# Values estimated by a neural network for possibly hypothetical materials (not simulated directly)

When silicon barium oxynitride glass (Si0.83Ba0.17O0.973N0.571) is calculated with ML-r²SCAN+rVV10 (remark: a learned potential made the glass), the formation energy E_f is -2.3 eV/atom.

When Se0.58Ge0.17As0.16Si0.09 glass is calculated with an ML model of a learned potential, the mass per unit volume is 3.9 g/cm3.

When the (001) surface of Sn2SeS (space group P21/m) (from the bulk band edges) is calculated with ML-r²SCAN+rVV10, the VBM depth below vacuum is 4.6 eV.

We ran ML-HSE on silicon strontium aluminum yttrium oxide glass (Sr/(Si+Sr+Al+Y) = 0.28, Al/(Si+Sr+Al+Y) = 0.26, Y/(Si+Sr+Al+Y) = 0.09) (remark: a learned potential made the glass) and found that its estimated energy gap including band tails is 5.4 eV.

We ran ML-r²SCAN on Rb2EuSc9Au6 (space group R3) and found that its intrinsic resistivity at 300 K is 111 μΩ cm.

We ran ML-r²SCAN+rVV10 on Ga0.64N0.16H0.12O0.08 glass (ρ = 2.535 g/cm³) (remark: a learned potential made the glass) and found that its modulus of elasticity is 132 GPa.

When Sr2OI2 (space group Pm-3m) is calculated with ML-r²SCAN and r²SCAN+rVV10, the ε_inf is 3.8.

We ran ML-RPBE on the (001) surface of Hf6InSi (space group Amm2) and found that its H adsorption energy (RPBE) is -1.0 eV.

We ran ML-r²SCAN+rVV10 on amorphous Ag26As6Se68 (remark: a learned potential made the glass) and found that its formation energy E_f is 0.0 eV/atom.

When substitutional Cl on the Se site in Cu2HgSiTe3Se (space group Cm) is calculated with ML-HSE (remark: further charges may be stable), the (+1/0) defect level above the top of the valence band is 0.7 eV.

When ordered Bi2Zr0.875Ti0.125O5 (space group Cm) is calculated with ML-r²SCAN (remark: without LO-TO splitting), the highest-frequency Γ mode without LO–TO splitting is 754 cm⁻¹.

We ran ML-r²SCAN+rVV10 on HfSe2(0001) on a NdN(100) substrate (remark: this method failed a lab check) and found that its work of separation is 0.6 J m⁻².

We ran ML-r²SCAN on Pb4AcSb3O13 (space group R3m) and found that its effective mass of holes is 4 m₀.

We ran ML-r²SCAN+U on MnNi(PO4)2 (space group P21/m) (at a temperature of 300 K) and found that its isotopically pure lattice thermal conductivity is 9 W m-1 K-1.

When a MgAlS3(011) slab (space group P-1) is calculated with ML-r²SCAN, the VBM depth below vacuum is 6.3 eV.

We ran ML-r²SCAN+rVV10 on ordered Rb0.5K0.5ZnAs (space group R3) and found that its electron effective mass is 0.10 m₀.